These calculated values have been blurred a little, so none is exact

Q: What does approximate HSE give for Si on Hf's site next to a vacancy of Hf in HfZrO4 (Pc) (an ordered alloy) (remark: the host may rearrange around Si_Hf–v_Hf(0); the host may rearrange around Si_Hf–v_Hf(-1))?
A: The (0/1-) defect level below the bottom of the conduction band is 4.26 eV.

Task: estimate the approximate HSE result for the complex formed by C substituting for Al and an O-site vacancy (CAl–VO) in corundum (Al$_{2}$O$_{3}$) (remark: C_Al–v_O(-2) can rearrange into a lower defect; C_Al–v_O(-4) can rearrange into a lower defect; C_Al–v_O(-4) may not be converged; C_Al–v_O can rearrange into a lower defect; the host may rearrange around C_Al–v_O(-4)).
Answer: (2-/4-) defect level below the bottom of the conduction band 0.69 eV